formula	space group	theory	estimated direct gap Eg^dir [eV]
Cs2MgThS4	Pm	ML-r2SCAN	2.65